Estimates for ideal, clean interfaces

compound  functional  remark  interfacial work of separation [J/m²]
rhombohedral PtCoO$_2$(0001) on orthorhombic HfGe$_2$(021)  ML-predicted r2SCAN+rVV10  -  4.8
hexagonal LaBr$_3$(10-10) on cubic InSb(111)A  ML-predicted r2SCAN+rVV10  -  0.3
cubic YB$_6$(110) on cubic NiMnSb(110)  ML-predicted r2SCAN+rVV10  -  2.8
orthorhombic Ca$_2$Sn(001) on tetragonal PbTiO$_3$(100)  ML-predicted r2SCAN+rVV10  -  1.9
P63/mcm Hf5Al3N(10-10) on F-43m HoAuSn(110)  ML-predicted r2SCAN+rVV10  this method failed a lab check: work of separation  2.7
monoclinic Ni$_3$Sn$_4$(100) on cubic ThRh$_3$(111)  ML-predicted r2SCAN+rVV10  -  3.2
P63/mmc WS2(0001) on R-3m SrCN2(01-12)  ML-predicted r2SCAN+rVV10  -  0.4
Cmcm Hf3AlN(021) on P42/mnm GeO2(101)  ML-predicted r2SCAN+rVV10  this method failed a lab check: work of separation  4.4
P21/m ZrTe3(10-1) on Pm-3m TiRe(110)  ML-predicted r2SCAN+rVV10  -  2.7
cubic Nb$_3$Au(100) on tetragonal Hf$_5$Te$_4$(100)  ML-predicted r2SCAN+rVV10  -  1.7
monoclinic TaSe$_3$(001) on orthorhombic Rh$_2$S$_3$(010)  ML-predicted r2SCAN+rVV10  this method failed a lab check: work of separation  0.6
Pm-3m Ti3AlC(110) on Pbcn Mo2C(010)  ML-predicted r2SCAN+rVV10  -  4.9
cubic MgAg(111) on cubic LaH$_2$(111)  ML-predicted r2SCAN+rVV10  -  1.4
cubic NdCd(111) on hexagonal Li$_3$P(0001)  ML-predicted r2SCAN+rVV10  this method failed a lab check: work of separation  1.1
I4/mmm Pt2Si(101) on Cmcm YSi(001)  ML-predicted r2SCAN+rVV10  -  2.8
orthorhombic IrSi(101) on cubic PbTe(100)  ML-predicted r2SCAN+rVV10  this method failed a lab check: work of separation  1.1